ML-r²SCAN+U gives tetragonal Cs₃CoO₃ (space group P4₂/mnm, #136) a bulk elastic modulus of 30 GPa.